Estimates, from a fitted model

Each compound, then its ML-estimated Young's modulus [gigapascals]
KEu₀.₉₅Ba₀.₀₅GeS₄ | 34.6
Y2Pt1.84Ni0.06Mg | 95
V₂Mn₃ | 195
TiMnCN | 304
OSe | 27.5
Ta₀.₂₃₁Al₀.₂₂Fe₀.₄₅Ni₀.₀₉₉ | 253
Ta₀.₂₂Zr₀.₇₈C | 452
Al0.8Co6.32W0.8624Ga0.0176 | 262
O₅H₁₈La₉N | 98
Ti₆AlSiB₄ | 314
La₆Ni₁₆Al₇ | 91
Mo₀.₃Co₂.₇ | 237
Sr3NaEu3Si6O20 | 123
Ti₀.₇₃W₀.₂₇C | 512
Hf₀.₅₃Zr₀.₄₇B₂ | 536
Fe₀.₉Er₁.₁Si₂O₇ | 180
EuNiSb | 88
Hf₀.₀₄Ti₀.₉₆ | 119
Ti₀.₆₉Zr₀.₃₁B₂ | 554
Li₇SiTeN₃ | 117
Y₁.₉₈Eu₀.₀₂O₂S | 171
MoC (molybdenum monocarbide) | 546
Ti0.7W0.3C (Fm-3m) | 518
In₂O₇Sm₂Sr | 171